non-crystalline In–Ba–Te (25 at.% In, 23 at.% Ba and 52 at.% Te)
functional: ML-r²SCAN
remark: a learned potential made the glass
ε(0): 19.1